Rough figures, taken from calculations and perturbed at random

approximate HSE06 predicts that W on Zr's site in monoclinic ZrO2 has a thermodynamic +2/+1 level above the valence band of 3.34 eV. approximate HSE06 gives Al on Hf's site next to Zr on Hf's site in monoclinic HfO2 (P21/c) a defect-pair binding energy for Al_Hf(0) + Zr_Hf(0) → Al_Hf–Zr_Hf(0) of -0.07 eV.